Estimates from a network trained on simulations for materials that may not exist (not calculations):

When LuO₃Pr (space group Pnma, orthorhombic) is calculated with ML-r²SCAN (remark: 4f levels left out), the estimated E_g^dir is 5.09 eV. When RuV₂Y₂ (space group C2/c, monoclinic) is calculated with ML-r²SCAN, the maximum on-site magnetic moment is 1.18 μ_B. We ran ML-HSE06 with spin–orbit coupling on the InAlAs (In content 18.75%)–tin heterointerface, (001) orientation, at the in-plane lattice constant of InP and found that its estimated band gap of In₀.₁₈₇₅Al₀.₈₁₂₅As is 1.77 eV. We ran ML-r²SCAN on In₂LaN₁₀W₂Y₃ (space group C2/m, monoclinic) and found that its magnetic moment is 0.000 Bohr magnetons per atom. We ran ML-r²SCAN+U on F₇MoNa₃ (space group Cm, monoclinic) (at 300 K) and found that its median group velocity of heat-carrying phonons is 2.31 km s⁻¹. We ran ML-r²SCAN with HSE06's shift on a-Te₀.₈₈Zr₀.₁₂O₂ (remark: a learned potential made the glass; this method failed a lab check) and found that its n (λ = 633 nm) is 2.163. We ran ML-r²SCAN+U on InMoO2 (space group P2/c) and found that its elastic modulus c13 is 78 GPa. When Sc4Hf3ZrN8 (space group R-3m) is calculated with ML-r²SCAN, the optical reflectivity R at 650 nm is 89.6 %. We ran ML-r²SCAN+rVV10 shifted to the HSE06 gap on AuGe₂K₃Sr₂ (space group P6₃/mmc, hexagonal) and found that its refractive index n_c at 589 nm is 4.23. We ran ML-r²SCAN+rVV10 on CdHgNb₄Te₁₂ (space group P6̄2m, hexagonal) and found that its Im ε_inter at ħω = 3 eV is 13.4. We ran ML-r²SCAN+rVV10 shifted to the HSE06 gap on As₂RbS₃ScSe₄ (space group C2, monoclinic) and found that its direct-transition absorption onset at α = 1 × 10⁴ cm⁻¹ is 2.36 eV. We ran ML-r²SCAN with HSE06's shift on a-Zr₀.₄₂Al₀.₃₄Ta₀.₂₄O₁.₉₅ (remark: a learned potential made the glass; this method failed a lab check) and found that its n (λ = 633 nm) is 2.035. We ran ML-r²SCAN+rVV10 shifted to the HSE06 gap on Bi₂K₃Te₆Y (space group C2/m, monoclinic) and found that its photovoltaic efficiency limit of a 0.5 μm film from direct optical transitions is 14.1 %. We ran ML-r²SCAN on Nb2Pd2GaSb (space group I-42d) and found that its highest thickness-shear piezoelectric coupling K² is 0.2 %. We ran ML-r²SCAN on AlCa₂FO₃ (space group P4/nmm, tetragonal) and found that its cohesion energy is 5.90 eV per atom. When Ag₂CoMgS₄ (space group P2/m, monoclinic) is calculated with ML-HSE06, the cell volume per atom is 17.9 Å³/atom.